# Machine-learning estimates for real and hypothetical materials

ML-r2SCAN meta-GGA run on Rb3(B12H12)I [No. 166] finished: hole mass (in the ab plane) = 2.91 m_e